Neural-network predictions for materials that may not exist (not simulated directly).

ML-r2SCAN with HSE06 band edges gives TaNi2Ga on ZnO(0001) (remark: this method failed a lab check) an n-type Schottky barrier of -0.74 eV.

ML-r2SCAN with HSE06 band edges predicts that the ZrGe/AlP(110) interface (remark: this method failed a lab check) has an n-type Schottky barrier of 0.54 eV.

ML-r2SCAN with HSE06 band edges gives PtSi on O-terminated diamond(110) (remark: this method failed a lab check) an n-type Schottky barrier of 3.34 eV.

ML-r2SCAN with HSE06 band edges predicts that the MgCu₂/ZnO(0001) interface (remark: this method failed a lab check) has an n-type Schottky barrier of -0.44 eV.

ML-r2SCAN with HSE06 band edges gives the NbSn₂/ZnTe(001) interface (remark: this method failed a lab check) an n-type Schottky barrier of 1.32 eV.

ML-r2SCAN with HSE06 band edges gives the BaSi/Ge(001) interface (remark: this method failed a lab check) an n-type Schottky barrier of 0.47 eV.

ML-r2SCAN with HSE06 band edges predicts that the YRh₅/Ge(110) interface (remark: this method failed a lab check) has an n-type Schottky barrier of 0.63 eV.

ML-r2SCAN with HSE06 band edges predicts that MgAg on 4H-SiC(0001) (remark: this method failed a lab check) has an n-type Schottky barrier of 1.43 eV.

ML-r2SCAN with HSE06 band edges predicts that the Ta₅Sb₄/ZnS(110) interface (remark: this method failed a lab check) has an n-type Schottky barrier of 1.50 eV.

ML-r2SCAN with HSE06 band edges predicts that the NbRh₃/Ge(111) interface (remark: this method failed a lab check) has an n-type Schottky barrier of 0.64 eV.

ML-r2SCAN with HSE06 band edges predicts that the TaPd₂/Si(110) interface, with segregated S (remark: this method failed a lab check) has an n-type Schottky barrier of 0.45 eV.

ML-r2SCAN with HSE06 band edges gives GdB2 on AlGaN2(0001) (remark: this method failed a lab check; 4f levels left out) an n-type Schottky barrier of 0.99 eV.